CoSF (space group P3m1) by ML-r2SCAN+rVV10 and r2SCAN → max. polar LO freq. 471 cm⁻¹
FeCo3Ni4 (space group P4/mmm) by ML-r2SCAN → transport spin polarisation 63 %
Ta3P6TiO24 (space group R3) by ML-r2SCAN shifted to the HSE06 gap → double refraction for 589 nm light 0.038
Pb2Ga2Al (space group Cmcm) by ML-r2SCAN → ρλ product along the best axis 9.5 ×10⁻¹⁶ Ω m²